Approximate values from a learned model for materials that may not exist (not simulated directly).

With ML-DFT (r2SCAN), we obtain for TiRe on amorphous HfO2 (remark: a learned potential made the glass; this method failed a lab check) an effective work function of the metal on the dielectric of 3.72 eV.